Zr6Zn16Si7 [Fm-3m, #225]
functional: ML-r2SCAN
mean phonon frequency: 186 cm-1